{"formula": "a-Mn0.2S0.8", "xc": "ML-r2SCAN+D3", "remark": "a learned potential made the glass", "energy of formation per atom [eV per atom]": -0.28}
{"formula": "a-Si0.73Ta0.27OxNy (N/(N+O) = 0.11)", "xc": "ML-DFT (r2SCAN)", "remark": "a learned potential made the glass", "energy of formation per atom [eV per atom]": -2.66}
{"formula": "amorphous Mg66Si34 oxynitride with 34% N", "xc": "ML-DFT (r2SCAN)", "remark": "a learned potential made the glass", "energy of formation per atom [eV per atom]": -2.23}
{"formula": "a-Si0.85Ti0.15O2", "xc": "ML-DFT (r2SCAN)", "remark": "a learned potential made the glass", "energy of formation per atom [eV per atom]": -2.94}
{"formula": "a-Si0.57Al0.43OxNy (N/(N+O) = 0.39)", "xc": "ML-DFT (r2SCAN)", "remark": "a learned potential made the glass", "energy of formation per atom [eV per atom]": -2.19}
{"formula": "a-Ga5Ge16S13Sb8Se58", "xc": "ML-r2SCAN+D3", "remark": "a learned potential made the glass", "energy of formation per atom [eV per atom]": -0.20}
{"formula": "a-SiO2-La2O3-Al2O3 (19.6 mol% La2O3 and 15.5 mol% Al2O3, balance SiO2)", "xc": "ML-DFT (r2SCAN)", "remark": "a learned potential made the glass", "energy of formation per atom [eV per atom]": -3.23}
{"formula": "a-Ge21Se68Te11", "xc": "ML-r2SCAN+D3", "remark": "a learned potential made the glass", "energy of formation per atom [eV per atom]": -0.10}
{"formula": "amorphous Sc2O3/La2O3-doped SiO2 (14.4 mol% Sc2O3 and 5.4 mol% La2O3)", "xc": "ML-DFT (r2SCAN)", "remark": "a learned potential made the glass", "energy of formation per atom [eV per atom]": -3.16}
{"formula": "amorphous S61Ti31Sc8 oxynitride with 27% N", "xc": "ML-DFT (r2SCAN)", "remark": "a learned potential made the glass", "energy of formation per atom [eV per atom]": -1.96}
{"formula": "a-Sb54Si31Te15", "xc": "ML-r2SCAN+D3", "remark": "a learned potential made the glass", "energy of formation per atom [eV per atom]": 0.06}
{"formula": "a-Si0.56Sc0.31Mg0.13OxNy (N/(N+O) = 0.15)", "xc": "ML-DFT (r2SCAN)", "remark": "a learned potential made the glass", "energy of formation per atom [eV per atom]": -2.84}